## Ni3MgO4 [Cm, no. 8]
ML-B3LYP results
static dielectric constant κ: 8.6

## AuP2O6 [C2/c, no. 15]
ML-r2SCAN and HSE06 results
static dielectric constant κ: 5.11

## AlCo3Mg2O8 [R-3m, no. 166]
ML-r2SCAN+U, with HSE06's ε∞ results
static dielectric constant κ: 8.1

## AgBaP3O6N3H3 [C2/m]
ML-r2SCAN results
static dielectric constant κ: 7.7

## MnCo2Se4 [Fd-3m, no. 227]
ML-r2SCAN and HSE06 results
static dielectric constant κ: 12.6

## Sn2As2S6 [R-3, no. 148]
ML-r2SCAN and r2SCAN+rVV10 results
static dielectric constant κ: 31.3

## Mg3Ga2Ge3O12 [R-3m]
ML-PBEsol+U results
static dielectric constant κ: 17.3

## Cu2Y2O5 [P-1, no. 2]
ML-PBEsol+U results
static dielectric constant κ: 15.3

## Al3Ca3N5 [P-1, no. 2]
ML-r2SCAN results
static dielectric constant κ: 15.3

## GaYLuSbO7 [C2/c, no. 15]
ML-PBEsol+U results
static dielectric constant κ: 17.5

## Cu3PO4 [P-3m1, no. 164]
ML-r2SCAN results
static dielectric constant κ: 12.0

## SbSnF [Pnma, no. 62]
ML-r2SCAN and r2SCAN+rVV10 results
static dielectric constant κ: 22.8

## CsInTe2 [I212121]
ML-r2SCAN and r2SCAN+rVV10 results
static dielectric constant κ: 9.0

## Ga2S3 [Imm2]
ML-r2SCAN and r2SCAN+rVV10 results
static dielectric constant κ: 9.0

## Ca2SiO4 [Pnma, no. 62]
ML-HSE06 results
static dielectric constant κ: 7.6

## TaHfSbO6 [P-1, no. 2]
ML-r2SCANh results
static dielectric constant κ: 29.2